Estimates for ideal, clean interfaces

P6/mmm NdGa2(0001) on P-3m1 SnS2(0001); ML-r²SCAN+rVV10 (remark: this method failed a lab check: work of separation); W_sep 2.8 J/m²
Nb3B4(001) [Immm] on top of Pr2O3(0001) [P-3m1]; ML-r²SCAN+rVV10 (remark: this method failed a lab check: work of separation); W_sep 2.1 J/m²
Ca2GeO4(010) [Pnma] on top of ZrO2(210) [Pca2_1]; ML-r²SCAN+rVV10; W_sep 2.2 J/m²
Pt3Sn(111) on B-ended ScB2(11−21) (aluminium diboride structure); ML-r²SCAN+rVV10 (remark: this method has passed no lab check, and failed one on pairs that react); W_sep 3.8 J/m²
CuAl2(110) [I4/mcm] on top of LiCl(100) [Fm-3m]; ML-r²SCAN+rVV10 (remark: this method failed a lab check: work of separation); W_sep 0.3 J/m²
YNi2(100) [Fd-3m] on top of ScGe(001) [Cmcm]; ML-r²SCAN+rVV10; W_sep 2.6 J/m²
LaSn3(100) [Pm-3m] on top of Nb2C(100) [Pnma]; ML-r²SCAN+rVV10; W_sep 2.8 J/m²
Ce(111) on ZrO2(101) (tetragonal zirconia structure); ML-r²SCAN+rVV10 (remark: this method failed a lab check: a work of adhesion's change between two substrates); W_sep 1.7 J/m²
Na2O(110) [Fm-3m] on top of LiF(100) [Fm-3m]; ML-r²SCAN+rVV10; W_sep 0.6 J/m²
ScPtSb(110) [F-43m] on top of GeSe(001) [Pnma]; ML-r²SCAN+rVV10; W_sep 1 J/m²
PdSi(011) [Pnma] on top of CaAg(001) [Cmcm]; ML-r²SCAN+rVV10; W_sep 2.3 J/m²
TmTl(110) [Pm-3m] on top of Rb2S3(010) [Cmc2_1]; ML-r²SCAN+rVV10 (remark: this method failed a lab check: work of separation); W_sep 2.1 J/m²